Machine-learning estimates, not calculations

compound	symmetry	case	functional	remark	result
rutile germanium oxide	P4₂/mnm	complex formed by a Li substitutional on Ge and a Sn substitutional on Ge	ML-estimated HSE06	shallow levels aren't counted	(-1/-2) thermodynamic transition level above the valence band edge 1.47 eV
monoclinic HfO2	P21/c	Li on Hf's site next to Nb on Hf's site	ML-estimated HSE06	shallow levels aren't counted	(0/-2) thermodynamic transition level above the valence band edge 1.48 eV